Compound & Functional & Interface energy [J/m²] \\
\hline
Sc2Sb on GaSb(110) & ML-DFT-r2SCAN & -0.10 \\
ErSi on a Ge (111) substrate & ML-DFT-r2SCAN & 0.16 \\
ScPt3 on a Si (001) substrate, with Pt segregation & ML-DFT-r2SCAN & -0.30 \\
LaSi on a 4H-SiC (0001) substrate & ML-DFT-r2SCAN & 1.82 \\
Sc5Pb3 on a GaSb (001) substrate & ML-DFT-r2SCAN & -0.47 \\
NiSi2 on a β-Ga2O3 (100) substrate & ML-DFT-r2SCAN & 0.50 \\
TiTe on ZnTe(110) & ML-DFT-r2SCAN & 0.29 \\
Ta2B on AlGaN2(10-10) & ML-DFT-r2SCAN & 1.73 \\
Pd2Ge on a 3C-SiC (001) substrate & ML-DFT-r2SCAN & 1.39 \\
NbNi3 on an AlP (001) substrate & ML-DFT-r2SCAN & 0.85 \\
NbRh on a CdZnTe2 (110) substrate & ML-DFT-r2SCAN & 0.82 \\
TiSi on an AlGaAs2 (110) substrate & ML-DFT-r2SCAN & 1.04 \\
ZrSi on a ZnSe (001) substrate & ML-DFT-r2SCAN & 0.17 \\
Ru on a diamond (110) substrate & ML-DFT-r2SCAN & 4.33 \\
YGa on AlGaAs2(001) & ML-DFT-r2SCAN & -0.63 \\
YIr on an In2AsP (110) substrate & ML-DFT-r2SCAN & -0.46 \\
VIr on a F-terminated diamond (110) substrate & ML-DFT-r2SCAN & -2.19 \\
TiPt3 on a N-terminated diamond (110) substrate & ML-DFT-r2SCAN & 5.05 \\
LaSe on an AlGaN2 (0001) substrate & ML-DFT-r2SCAN & 1.22 \\
ZrRu on a Cd2SeTe (001) substrate & ML-DFT-r2SCAN & 0.35 \\
VPd2 on an AlGaAs2 (001) substrate & ML-DFT-r2SCAN & 0.37 \\
Zr2Ni on a GaSb (110) substrate & ML-DFT-r2SCAN & -0.11 \\
YRh2 on an AlGaN2 (10-10) substrate & ML-DFT-r2SCAN & 1.00 \\
CuS on a GaAs (110) substrate & ML-DFT-r2SCAN & 0.44 \\